# A fitted model's guesses (not first-principles results)

| formula | method | remark | electron barrier [eV] |
|---|---|---|---|
| a-Si0.6Zr0.4O2/Ge stack | ML-r²SCAN with hybrid band edges | a learned potential made the glass; this method failed a lab check | 3.37 |
| amorphous Hf0.6Pr0.4O1.8 on GaN | ML-r²SCAN with hybrid band edges | a learned potential made the glass; this method failed a lab check; 4f levels left out | 1.78 |
| a-HfSiO4/GaSb stack | ML-r²SCAN with hybrid band edges | a learned potential made the glass; this method failed a lab check | 3.03 |
| amorphous Ti0.6B0.4O1.8 on Ge | ML-r²SCAN with hybrid band edges | a learned potential made the glass; this method failed a lab check | 1.53 |
| a-Ti0.7Zr0.3O2/GaN stack | ML-r²SCAN with hybrid band edges | a learned potential made the glass; this method failed a lab check | 0.72 |
| a-Ta0.5Tb0.5O1.71N0.19/GaN stack | ML-r²SCAN with hybrid band edges | a learned potential made the glass; this method failed a lab check; 4f levels left out | 1.38 |
| a-Hf0.7Tb0.3O1.85/Si stack | ML-r²SCAN with hybrid band edges | a learned potential made the glass; this method failed a lab check; 4f levels left out | 1.61 |
| a-B0.7Al0.3O1.5/GaN stack | ML-r²SCAN with hybrid band edges | a learned potential made the glass; this method failed a lab check | 4.30 |
| a-Be0.9Mg0.1O/GaN stack | ML-r²SCAN with hybrid band edges | a learned potential made the glass; this method failed a lab check | 2.89 |
| amorphous Ta0.7Si0.3O2.35 on Si | ML-r²SCAN with hybrid band edges | a learned potential made the glass; this method failed a lab check | 0.78 |
| a-Ga0.7Ge0.3O1.65/4H-SiC stack | ML-r²SCAN with hybrid band edges | a learned potential made the glass; this method failed a lab check | -0.73 |
| amorphous Mg0.9Hf0.1O1.1 on SiGe | ML-r²SCAN with hybrid band edges | a learned potential made the glass; this method failed a lab check | 1.88 |
| a-B0.8Be0.2O0.85N0.37/GaN stack | ML-r²SCAN with hybrid band edges | a learned potential made the glass; this method failed a lab check | 4.06 |
| a-Hf0.9Ga0.1S1.67N0.19/4H-SiC stack | ML-r²SCAN with hybrid band edges | a learned potential made the glass; this method failed a lab check | 0.28 |
| a-Nd0.7Al0.3O1.09N0.27/ML WS2 stack | ML-r²SCAN with hybrid band edges | a learned potential made the glass; this method failed a lab check; 4f levels left out | 2.66 |
| a-AlO1.09N0.27/GaN stack | ML-r²SCAN with hybrid band edges | a learned potential made the glass; this method failed a lab check | 2.16 |
| a-Hf0.9P0.1O2.05/SiGe3 stack | ML-r²SCAN with hybrid band edges | a learned potential made the glass; this method failed a lab check | 2.53 |
| a-AlGaO3/Si3Ge stack | ML-r²SCAN with hybrid band edges | a learned potential made the glass; this method failed a lab check | 0.49 |
| a-Ti0.7Zn0.3O1.7/GaN stack | ML-r²SCAN with hybrid band edges | a learned potential made the glass; this method failed a lab check | 0.85 |
| a-Al0.7B0.3O0.91N0.39/Si stack | ML-r²SCAN with hybrid band edges | a learned potential made the glass; this method failed a lab check | 1.76 |
| amorphous Nb0.8Ta0.2O2.5 on 4H-SiC | ML-r²SCAN with hybrid band edges | a learned potential made the glass; this method failed a lab check | -0.13 |
| a-Al0.5Ba0.5O0.76N0.33/4H-SiC stack | ML-r²SCAN with hybrid band edges | a learned potential made the glass; this method failed a lab check | 0.05 |
| amorphous P2O5 on monolayer WSe2 | ML-r²SCAN with hybrid band edges | a learned potential made the glass; this method failed a lab check | 1.76 |
| a-Tm0.8Ti0.2O1.6/SiGe stack | ML-r²SCAN with hybrid band edges, after melting in r²SCAN | this method failed a lab check; 4f levels left out | 1.87 |
| a-B2Sr2O5/ML MoTe2 stack | ML-r²SCAN with hybrid band edges | a learned potential made the glass; this method failed a lab check | 3.08 |
| a-Hf0.5Y0.5O1.5N0.17/GaN stack | ML-r²SCAN with hybrid band edges | a learned potential made the glass; this method failed a lab check | 1.53 |
| a-Hf0.8Ho0.2O1.9/ML WS2 stack | ML-r²SCAN with hybrid band edges | a learned potential made the glass; this method failed a lab check; 4f levels left out | 2.21 |
| a-NdO0.91N0.39/GaN stack | ML-r²SCAN with hybrid band edges | a learned potential made the glass; this method failed a lab check; 4f levels left out | 0.47 |
| a-Hf0.7Ga0.3O1.85/ML MoSe2 stack | ML-r²SCAN with hybrid band edges | a learned potential made the glass; this method failed a lab check | 1.50 |
| a-Tm0.8Al0.2O1.5/GaN stack | ML-r²SCAN with hybrid band edges | a learned potential made the glass; this method failed a lab check; 4f levels left out | 1.61 |
| a-Si0.7Sb0.3O1.85/GaN stack | ML-r²SCAN with hybrid band edges | a learned potential made the glass; this method failed a lab check | 2.23 |
| a-Hf0.7Zr0.3O2/GaN stack | ML-r²SCAN with hybrid band edges | a learned potential made the glass; this method failed a lab check | 1.67 |